Surrogate-model predictions for known or invented materials (not simulated directly).

compound, symmetry, method, vib. free energy (50 K) [meV per atom]
Au₂CsKO₁₆W₄, "P-1, no. 2", ML-r2SCAN, 68